## Ta<sub>3</sub>O<sub>7</sub>F (space group Pnma)
ML-r2SCAN with spin–orbit coupling results
magnitude of the conduction-band spin splitting: 0.0 meV

## HgTlSeBr (space group P3m1)
ML-r2SCAN with spin–orbit coupling results
magnitude of the conduction-band spin splitting: 28.6 meV

## RbIn<sub>3</sub>Cr<sub>2</sub>O<sub>8</sub>(OH)<sub>6</sub> (space group R-3m)
ML-r2SCAN with spin–orbit coupling results
magnitude of the conduction-band spin splitting: 0.0 meV

## Fe<sub>18</sub>H<sub>36</sub>Gd<sub>2</sub>O<sub>18</sub>Te<sub>6</sub> (space group P-1)
ML-r2SCAN with spin–orbit coupling results
magnitude of the conduction-band spin splitting: 0.0 meV

## Tl<sub>2</sub>Ac<sub>2</sub>Sn<sub>3</sub>O<sub>10</sub> (space group I4/mmm)
ML-r2SCAN with spin–orbit coupling results
magnitude of the conduction-band spin splitting: 0.0 meV

## CSe<sub>2</sub> (space group Fdd2)
ML-r2SCAN with spin–orbit coupling results
magnitude of the conduction-band spin splitting: 6.7 meV

## CsTlCa<sub>2</sub>Br<sub>6</sub> (space group R3)
ML-r2SCAN with spin–orbit coupling results
magnitude of the conduction-band spin splitting: 39.6 meV

## PbSeO<sub>3</sub> (space group Pnma)
ML-r2SCAN with spin–orbit coupling results
magnitude of the conduction-band spin splitting: 0.0 meV

## C<sub>24</sub>H<sub>16</sub>Cl<sub>2</sub>Cu<sub>2</sub>N<sub>2</sub>O<sub>2</sub> (space group P-1)
ML-r2SCAN with spin–orbit coupling results
magnitude of the conduction-band spin splitting: 0.0 meV

## C<sub>26</sub>H<sub>20</sub>I<sub>2</sub>O<sub>2</sub>S<sub>4</sub> (space group P-1)
ML-r2SCAN with spin–orbit coupling results
magnitude of the conduction-band spin splitting: 0.0 meV

## Cs<sub>2</sub>CuBr<sub>3</sub> (space group C2/c)
ML-r2SCAN with spin–orbit coupling results
magnitude of the conduction-band spin splitting: 0.0 meV

## O<sub>9</sub>H<sub>18</sub>Rb<sub>10</sub> (space group P-1)
ML-r2SCAN with spin–orbit coupling results
magnitude of the conduction-band spin splitting: 0.0 meV

## low-temperature Ag<sub>7</sub>PS<sub>6</sub> argyrodite
ML-r2SCAN with spin–orbit coupling results
magnitude of the conduction-band spin splitting: 0.0 meV

## MgSnPo<sub>3</sub> (space group P-1)
ML-r2SCAN with spin–orbit coupling results
magnitude of the conduction-band spin splitting: 0.0 meV

## Cs<sub>2</sub>LiAl<sub>3</sub>H<sub>12</sub> (space group R-3m)
ML-r2SCAN with spin–orbit coupling results
magnitude of the conduction-band spin splitting: 0.0 meV

## LiCuIn<sub>2</sub>S<sub>4</sub> (space group P2<sub>1</sub>/c)
ML-r2SCAN with spin–orbit coupling results
magnitude of the conduction-band spin splitting: 0.0 meV

## GeRuO3 (space group P41)
ML-r2SCAN with spin–orbit coupling results
magnitude of the conduction-band spin splitting: 5.2 meV

## Mg4Ga6Te13 (space group I-43m)
ML-r2SCAN with spin–orbit coupling results
magnitude of the conduction-band spin splitting: 0.4 meV

## K<sub>3</sub>GaF<sub>6</sub> (space group Pn-3)
ML-r2SCAN with spin–orbit coupling results
magnitude of the conduction-band spin splitting: 0.0 meV

## SiClF<sub>3</sub> (space group P2<sub>1</sub>/c)
ML-r2SCAN with spin–orbit coupling results
magnitude of the conduction-band spin splitting: 0.0 meV

## Zn<sub>3</sub>AlSb<sub>3</sub> (space group Pnma)
ML-r2SCAN with spin–orbit coupling results
magnitude of the conduction-band spin splitting: 0.0 meV

## LaTa3O9 (space group P21/m)
ML-r2SCAN with spin–orbit coupling results
magnitude of the conduction-band spin splitting: 0.0 meV

## Mg<sub>6</sub>InN<sub>5</sub> (space group P6<sub>3</sub>/mcm)
ML-r2SCAN with spin–orbit coupling results
magnitude of the conduction-band spin splitting: 0.0 meV

## LiTlGe<sub>2</sub>Se<sub>6</sub> (space group P4mm)
ML-r2SCAN with spin–orbit coupling results
magnitude of the conduction-band spin splitting: 0.7 meV

## Mg2ZrSe4 (space group P4122)
ML-r2SCAN with spin–orbit coupling results
magnitude of the conduction-band spin splitting: 0.0 meV

## KTlSe (space group P2<sub>1</sub>/m)
ML-r2SCAN with spin–orbit coupling results
magnitude of the conduction-band spin splitting: 0.0 meV

## SnAs<sub>2</sub>Se<sub>3</sub>S<sub>3</sub> (space group P2<sub>1</sub>/c)
ML-r2SCAN with spin–orbit coupling results
magnitude of the conduction-band spin splitting: 0.0 meV

## ClZnTe<sub>3</sub> (space group C2/m)
ML-r2SCAN with spin–orbit coupling results
magnitude of the conduction-band spin splitting: 0.0 meV

## Th5Zn3Cd2P5N5 (space group R-3m)
ML-r2SCAN with spin–orbit coupling results
magnitude of the conduction-band spin splitting: 0.0 meV

## Na<sub>7</sub>Li<sub>7</sub>Cd<sub>2</sub>O<sub>9</sub> (space group P2/c)
ML-r2SCAN with spin–orbit coupling results
magnitude of the conduction-band spin splitting: 0.0 meV

## Si10H11N3O2 (space group P-1)
ML-r2SCAN with spin–orbit coupling results
magnitude of the conduction-band spin splitting: 0.0 meV

## RuSi<sub>4</sub>O<sub>4</sub>Br<sub>2</sub> (space group P6<sub>3</sub>)
ML-r2SCAN with spin–orbit coupling results
magnitude of the conduction-band spin splitting: 0.3 meV